Task: estimate the ML-r²SCAN+rVV10 result for the (01-12) surface of Mg3TeSe2 in P-3m1.
Answer: VBM depth below vacuum 4.7 eV

Q: What does ML-r2SCAN give for a (0 1 0)-oriented orthorhombic AgHg₂BS₄ surface in #31?
A: The VBM depth below vacuum is 5.9 eV.

Task: estimate the ML-r2SCAN result for a (101̄1)-oriented rhombohedral barium nickel iridium oxide Ba₂NiIrO₆ surface in #166.
Answer: VBM depth below vacuum 3.8 eV

Task: estimate the ML-r2SCAN result for a (0 0 1)-oriented orthorhombic cesium copper tin sulfide Cs₂Cu₂SnS₄ surface in #70.
Answer: VBM depth below vacuum 3.0 eV

Q: What does ML-r²SCAN+rVV10 give for a (112̄0)-oriented rhombohedral Pa₂O₂Se₂S surface in #166?
A: The VBM depth below vacuum is 5.7 eV.

Q: What does ML-r2SCAN give for a (1 0 1̄)-oriented triclinic Ge₂₃PtSe₂₄ surface in #2?
A: The VBM depth below vacuum is 5.0 eV.

Task: estimate the ML-r²SCAN+D4 result for the (001) surface of Nb2O5 in P21/m.
Answer: VBM depth below vacuum 9.1 eV

Q: What does ML-r2SCAN give for the (110) surface of LiBe2ScO4 in Pc?
A: The VBM depth below vacuum is 6.1 eV.